# Machine-learning estimates

| Compound | Space group | Functional | Birefringence in the long-wavelength limit |
|---|---|---|---|
| Y6CaGe2S14 | P3 | ML-r²SCAN shifted to the HSE06 gap | 0.0119 |
| Bi2YTiS6 | P21/c | ML-r²SCAN shifted to the HSE06 gap | 0.147 |
| cesium hexafluorogermanate (Cs₂GeF₆) | #164 | ML-r²SCAN shifted to the HSE06 gap | 0.0054 |
| BaMo2F8 | Cm | ML-r²SCAN+U shifted to the HSE06 gap | 0.035 |
| TiBaN₃ | #12 | ML-r²SCAN shifted to the HSE06 gap | 0.90 |
| Ba₅Ge₂N₆ | #15 | ML-r²SCAN shifted to the HSE06 gap | 0.053 |
| VInRbCl₆ | #163 | ML-r²SCAN+U+rVV10 shifted to the HSE06 gap | 0.044 |
| Ca₂Sr₃As₄P₆O₂₀ | #6 | ML-r²SCAN+rVV10 shifted to the HSE06 gap | 0.055 |
| Au₁₀Bi₄Al₆O₃₅ | #2 | ML-r²SCAN+U shifted to the HSE06 gap | 0.32 |
| C7H7LiO4 | P21/c | ML-r²SCAN+rVV10 shifted to the HSE06 gap | 0.31 |
| Ba3GaAs2IO13 | P1 | ML-r²SCAN shifted to the HSE06 gap | 0.065 |
| MgBe2F6 | C2/c | ML-r²SCAN shifted to the HSE06 gap | 0.0059 |
| SnAgCl₃ | #62 | ML-r²SCAN+rVV10 shifted to the HSE06 gap | 0.058 |
| RhNaF₅ | #15 | ML-r²SCAN shifted to the HSE06 gap | 0.141 |
| PdNa₂TeO₆ | #146 | ML-r²SCAN shifted to the HSE06 gap | 0.208 |
| HfHg₂S₄ | #11 | ML-r²SCAN+rVV10 shifted to the HSE06 gap | 0.232 |
| Ca₈Zn₄Ge₅Zr₃O₂₈ | #1 | ML-r²SCAN shifted to the HSE06 gap | 0.0201 |
| Ni₂LiTeO₆ | #146 | ML-r²SCAN+U shifted to the HSE06 gap | 0.175 |
| NaK₂Sb | #194 | ML-r²SCAN+rVV10 shifted to the HSE06 gap | 0.055 |
| sodium tetrachloroberyllate (Na₂BeCl₄) | #11 | ML-r²SCAN+rVV10 shifted to the HSE06 gap | 0.0083 |
| Ba2MgB6O12 | C2/c | ML-r²SCAN shifted to the HSE06 gap | 0.084 |
| AgInO₅As | #11 | ML-r²SCAN+rVV10 shifted to the HSE06 gap | 0.41 |
| GeAl₂F₈ | #12 | ML-r²SCAN+rVV10 shifted to the HSE06 gap | 0.038 |
| Zn₃Ca₆NaRb₂Sb₇ | #4 | ML-r²SCAN+rVV10 shifted to the HSE06 gap | 0.090 |
| FrSrAsO4 | P21/m | ML-r²SCAN shifted to the HSE06 gap | 0.029 |
| InAl₃Ca₃Sb₆ | #167 | ML-r²SCAN+rVV10 shifted to the HSE06 gap | 0.231 |
| HfRaCl₆ | #148 | ML-r²SCAN+rVV10 shifted to the HSE06 gap | 0.0118 |
| VLi₈S₆ | #2 | ML-r²SCAN shifted to the HSE06 gap | 0.079 |
| RuAl₂LaO₆ | #148 | ML-r²SCAN+U shifted to the HSE06 gap | 0.069 |
| Te₂₄O₄₉ | #1 | ML-r²SCAN+rVV10 shifted to the HSE06 gap | 0.084 |
| La₁₁H₁₁S₅O₅ | #2 | ML-r²SCAN+rVV10 shifted to the HSE06 gap | 0.110 |
| C12H13BrO3 | P21 | ML-r²SCAN+rVV10 shifted to the HSE06 gap | 0.160 |